Surrogate-model predictions for known or invented materials:

When the Cl_{i} defect in orthorhombic TiO2 [Pbca, #61] is calculated with ML-r²SCAN, against HSE06's band edges, the depth ΔE of the deepest defect level from the closer of Ec and Ev is 1.67 eV.
We ran ML-r²SCAN, against HSE06's band edges on the Tc_{Lu} defect in rhombohedral Lu3RhO6 [R-3, #148] and found that its depth ΔE of the deepest defect level from the closer of Ec and Ev is 1.57 eV.